ML-r²SCAN gives the (100) surface of Cu2BeGeSe4 (I-4) a surface formation energy of 0.68 J m⁻².

ML-r²SCAN predicts that a (331)-oriented surface of ErSnRuIr intermetallic (F-43m) has a surface formation energy of 1.75 J m⁻².